Estimates for ideal, clean interfaces

{"compound": "face-centered cubic Ni (110) on top of tetragonal ScVO₄ (100)", "method": "surrogate r2SCAN+rVV10", "remark": "this method failed a lab check: work of separation", "work of separation [J/m2]": 1.32}
{"compound": "hexagonal MoN (112̄0) on top of cubic Ca (110)", "method": "surrogate r2SCAN+rVV10", "work of separation [J/m2]": 2.09}
{"compound": "cubic GaP (111)B on top of rhombohedral Bi₂GeTe₄ (0001)", "method": "surrogate r2SCAN+rVV10", "work of separation [J/m2]": 0.42}
{"compound": "trigonal PtSe₂ (0001) on top of hexagonal Tb (0001)", "method": "surrogate r2SCAN+rVV10", "work of separation [J/m2]": 2.54}
{"compound": "face-centered cubic Au (100) on top of NaCl-type InTe (111)", "method": "surrogate r2SCAN+rVV10", "work of separation [J/m2]": 1.69}
{"compound": "cubic LiCl (100) on top of tetragonal CuGaS₂ (110)", "method": "surrogate r2SCAN+rVV10", "work of separation [J/m2]": 0.35}
{"compound": "cubic HfO₂ (111) on top of trigonal SrMg₂Sb₂ (0001)", "method": "surrogate r2SCAN+rVV10", "work of separation [J/m2]": 0.78}
{"compound": "orthorhombic YGe (010) on top of B1 LiF (100)", "method": "surrogate r2SCAN+rVV10", "remark": "this method failed a lab check: work of separation", "work of separation [J/m2]": 0.55}
{"compound": "Pt (111)/Mo₅Si₃ (101)", "method": "surrogate r2SCAN+rVV10", "remark": "this method has passed no lab check, and failed one on pairs that react", "work of separation [J/m2]": 4.71}
{"compound": "body-centered cubic Nb (110) on top of cubic SnTe (111)", "method": "surrogate r2SCAN+rVV10", "remark": "this method failed a lab check: work of separation", "work of separation [J/m2]": 2.48}
{"compound": "CaF2-type NiSi₂ (110) on top of tetragonal Mo₂B (001)", "method": "surrogate r2SCAN+rVV10", "work of separation [J/m2]": 4.17}
{"compound": "rock-salt ThGe (100) on top of body-centered cubic Li (100)", "method": "surrogate r2SCAN+rVV10", "work of separation [J/m2]": 1.24}